Surrogate-model predictions

Q: What does estimated r2SCAN give for Zr_int^+4 in ZnTe (F-43m) (zinc-blende)?
A: The migration barrier is 1.74 eV.

Task: estimate the ML-r2SCAN result for vacancy-mediated tellurium diffusion in SrTiO3 (I4/mcm) (tetragonal, on O's site, paired with a vacancy of O, charge +2).
Answer: energy barrier for diffusion (excluding formation) 1.53 eV

Task: estimate the ML-r2SCAN result for tantalum migration by the vacancy mechanism in Sc2O3 (Ia-3) (bixbyite, on Sc's site, paired with a vacancy of Sc, charge -1).
Answer: diffusion barrier 3.49 eV

Task: estimate the estimated r2SCAN result for the C interstitial, q = +4 in GeO2 (P42/mnm) (rutile).
Answer: migration barrier 1.19 eV

Task: estimate the estimated r2SCAN result for Mn_i in charge state 0 in GaSb (F-43m) (zinc-blende).
Answer: kinetic barrier to long-range diffusion 0.39 eV

Q: What does ML-HSE06 give for F substituting O and migrating via a O vacancy carrying total charge +3 in SiO2 (α-quartz)?
A: The long-range migration barrier is 3.35 eV.

Task: estimate the estimated r2SCAN result for P on interstitial sites in charge state +1 in CdTe (F-43m) (zinc-blende).
Answer: long-range migration barrier 0.51 eV

Task: estimate the ML-estimated HSE06 result for diffusing Mn interstitials in charge state 0 in ZrO2 (monoclinic).
Answer: hopping barrier for long-range diffusion 2.5 eV